Machine-learning estimates, not calculations

The +2 state of Ca interstitial in CdTe (F-43m) (zinc-blende) was studied in surrogate HSE06, where its migration enthalpy equals 0.91 eV.
Within estimated HSE06, Y on Hf's site next to a vacancy of Zr in HfZrO4 (Pc) (an ordered alloy) is found to have a stabilization energy of the pair in Y_Hf(-1) + v_Zr(-2) → Y_Hf–v_Zr(-3) of 0.1 eV.
Chlorine hopping via vacancies in Ru (P63/mmc) (hcp, on Ru's site, paired with a vacancy of Ru) was studied in estimated r2SCAN, where its diffusion barrier equals 1.88 eV.
Within ML-HSE06, a nearest-neighbor pair of a manganese interstitial and a Sb_Ga substitution in zinc-blende GaSb is found to have a binding energy for Sb_Ga(+1) + Mn_i(+1) → Sb_Ga–Mn_i(+2) of 0.18 eV.
A complex of yttrium replacing a silicon atom and an extra, interstitial carbon atom in 4H-SiC was studied in ML-predicted HSE06 (remark: shallow levels aren't counted), where its CBM-referenced depth of ε(0/-1) equals 1.07 eV.
The Fe interstitial immediately neighbouring substitutional F on the As site in zinc-blende GaAs was studied in ML-predicted HSE06 (remark: shallow levels aren't counted), where its energy of the +1/0 transition below the conduction band bottom equals 0.7 eV.
A nearest-neighbor pair of a Fe interstitial and a Be atom occupying a Hf site in monoclinic HfO2 was studied in ML-estimated HSE06 (remark: shallow levels aren't counted), where its +1/0 level below the conduction band minimum equals 3.21 eV.
A complex of one Re atom in place of a host Al atom and one B atom in place of a host Al atom at nearest-neighbour separation in α-Al2O3 was studied in surrogate HSE06, where its binding energy (positive if they attract) (B_Al(0) + Re_Al(0) → B_Al–Re_Al(0)) equals 0.59 eV.
The 0 state of the interstitial Sn atom in ZrO2 (P42/nmc) (tetragonal) was studied in ML-r2SCAN, where its diffusion barrier equals 1.14 eV.
Within ML-HSE06, the nearest-neighbour pair of substitutional In on the Si site and substitutional Si on the N site in β-Si3N4 (P63/m) is found to have a binding energy for In_Si(-1) + Si_N(+1) → In_Si–Si_N(0) of 0.75 eV.
Within estimated HSE06, As on O's site next to Be on Ga's site in β-Ga2O3 is found to have an energy lowering upon pairing, As_O(+1) + Be_Ga(-1) → As_O–Be_Ga(0) of 1.04 eV.
Within ML-predicted HSE06, a complex of Co at an interstitial site and substitutional Y on the Sc site at nearest-neighbour separation in bixbyite Sc2O3 is found to have a binding energy in the neutral charge state of 0.24 eV.
Within ML-HSE06, the C_i defect next to the Zn_Si substitutional defect in sinoite (Si2N2O) is found to have a complex binding energy for total charge 0 of 2.88 eV.
Within estimated HSE06, Ta_int, q = +2 in wurtzite BeO is found to have a migration enthalpy of 1.76 eV.
Within surrogate HSE06, interstitial Fe beside P substituting for Si in silicon is found to have a binding energy with pair and constituents neutral of 0.01 eV.
A Mg_Ga substitution next to an extra, interstitial Co atom in zinc-blende GaP was studied in ML-predicted HSE06, where its binding energy for Mg_Ga(-1) + Co_i(0) → Mg_Ga–Co_i(-1) equals 0.24 eV.
The Cu_i defect immediately neighbouring the K interstitial in α-quartz SiO2 (P3221) was studied in ML-estimated HSE06 (remark: shallow levels aren't counted), where its transition level above valence band (0/-2) equals 7.54 eV.
Within ML-predicted HSE06, diffusing Pd interstitials [+3] in GeO2 (α-quartz) is found to have a migration barrier of 0.74 eV.
Ga at an In site beside Be substituting for In in bixbyite In2O3 was studied in ML-estimated HSE06, where its binding energy when E_F lies at the conduction band's bottom equals -0.01 eV.
A complex of hafnium replacing a boron atom and a Ti_B substitution in c-BN was studied in ML-predicted HSE06 (remark: shallow levels aren't counted), where its location of ε(0/-1) above the valence band edge equals 5.15 eV.
A single Sb atom replacing Ge with Pd substituting for Ge as its nearest neighbour in α-Ge was studied in estimated HSE06, where its binding energy associated with Pd_Ge(0) + Sb_Ge(+1) → Pd_Ge–Sb_Ge(+1) equals 0.27 eV.
S on N's site next to interstitial Be in wurtzite GaN was studied in ML-HSE06, where its binding energy for all-neutral constituents equals -0.38 eV.
The Al_C-Mo_C pair in diamond was studied in ML-estimated HSE06 (remark: shallow levels aren't counted), where its thermodynamic charge transition level (+1/0) from the valence band equals 3.58 eV.
Within ML-HSE06, the Hf_Mg-Sb_Mg pair in rock-salt MgO (remark: shallow levels aren't counted) is found to have an energy of the 0/-1 transition above the valence band top of 5.9 eV.